Estimated by a model fitted to DFT

orthorhombic IrSi (011)/hexagonal Ta<sub>2</sub>GaC (0001) by estimated r²SCAN+rVV10 → work per unit area to separate the interface into two free surfaces 4.5 J m⁻²
orthorhombic BaSi<sub>2</sub>O<sub>5</sub> (100)/rhombohedral KErTe<sub>2</sub> (0001) by estimated r²SCAN+rVV10 → work per unit area to separate the interface into two free surfaces 1 J m⁻²
hexagonal Ti (0001)/B<sub>27</sub>-TiB (101) by estimated r²SCAN+rVV10 → work per unit area to separate the interface into two free surfaces 5.6 J m⁻²
Ni (111)–HfSiO<sub>4</sub> (101) interface by estimated r²SCAN+rVV10 (remark: this method failed a lab check: a work of adhesion's change between two substrates) → reversible work per unit area to separate the interface into two free surfaces 1.5 J m⁻²
Fd-3m MgCu2(110) on P63/mmc NiAs(10-10) by estimated r²SCAN+rVV10 → work per unit area to separate the interface into two free surfaces 2.4 J m⁻²
cubic CdTe (110)/tetragonal PbTiO<sub>3</sub> (100) by estimated r²SCAN+rVV10 → work per unit area to separate the interface into two free surfaces 0.5 J m⁻²
tetragonal TiAl (110)/tetragonal TiSb<sub>2</sub> (110) by estimated r²SCAN+rVV10 → work per unit area to separate the interface into two free surfaces 2.1 J m⁻²
cubic Nb<sub>3</sub>Al<sub>2</sub>C (100)/tetragonal BaS<sub>3</sub> (001) by estimated r²SCAN+rVV10 (remark: this method failed a lab check: work of separation) → work per unit area to separate the interface into two free surfaces 3 J m⁻²
cubic Ca (110)/antifluorite Na<sub>2</sub>O (111) by estimated r²SCAN+rVV10 (remark: this method failed a lab check: work of separation) → work per unit area to separate the interface into two free surfaces 0.8 J m⁻²
P4/nmm PrOCl(001) on Fm-3m CsF(100) by estimated r²SCAN+rVV10 → work per unit area to separate the interface into two free surfaces 0.3 J m⁻²
R-3m Bi(0001) on Fd-3m ZrW2(100) by estimated r²SCAN+rVV10 → work per unit area to separate the interface into two free surfaces 2.6 J m⁻²
anti-Ruddlesden–Popper Ca<sub>4</sub>Bi<sub>2</sub>O (001)/orthorhombic SrCaSi (100) by estimated r²SCAN+rVV10 → work per unit area to separate the interface into two free surfaces 0.9 J m⁻²
CsCl-type NdCd (100)/cubic ScAl<sub>3</sub> (100) by estimated r²SCAN+rVV10 → work per unit area to separate the interface into two free surfaces 2.2 J m⁻²
γ-Sr<sub>2</sub>GeSe<sub>4</sub> (010)/post-perovskite CaPtO<sub>3</sub> (110) by estimated r²SCAN+rVV10 → work per unit area to separate the interface into two free surfaces 1.4 J m⁻²
Pd (001)–V-terminated VB<sub>2</sub> (0001) interface by estimated r²SCAN+rVV10 (remark: this method has passed no lab check, and failed one on pairs that react) → reversible work per unit area to separate the interface into two free surfaces 5.6 J m⁻²
cubic TiIr<sub>3</sub> (100)/pyrite-type PtAs<sub>2</sub> (100) by estimated r²SCAN+rVV10 (remark: this method failed a lab check: work of separation) → work per unit area to separate the interface into two free surfaces 3.5 J m⁻²
orthorhombic SrSn (001)/fcc Pb (100) by estimated r²SCAN+rVV10 → work per unit area to separate the interface into two free surfaces 0.9 J m⁻²
tetragonal TiGa<sub>3</sub> (101)/trigonal SiO<sub>2</sub> (10-10) by estimated r²SCAN+rVV10 (remark: this method failed a lab check: work of separation) → work per unit area to separate the interface into two free surfaces 2.6 J m⁻²
trigonal TiSe<sub>2</sub> (0001)/bcc W (100) by estimated r²SCAN+rVV10 → work per unit area to separate the interface into two free surfaces 2.4 J m⁻²
antifluorite Rh<sub>2</sub>P (111)/MAX-phase Zr<sub>2</sub>InN (10-10) by estimated r²SCAN+rVV10 → work per unit area to separate the interface into two free surfaces 2.2 J m⁻²
cubic C (100)/rock-salt KF (100) by estimated r²SCAN+rVV10 → work per unit area to separate the interface into two free surfaces 0.4 J m⁻²
cubic TmMg (110)/L12 VRh<sub>3</sub> (111) by estimated r²SCAN+rVV10 → work per unit area to separate the interface into two free surfaces 3.9 J m⁻²
Fm-3m Ag(111) on R-3m B13C2(0001) by estimated r²SCAN+rVV10 → work per unit area to separate the interface into two free surfaces 2.2 J m⁻²
hexagonal Pt<sub>2</sub>Si<sub>3</sub> (10-10)/orthorhombic ZrPtGe (100) by estimated r²SCAN+rVV10 → work per unit area to separate the interface into two free surfaces 3.5 J m⁻²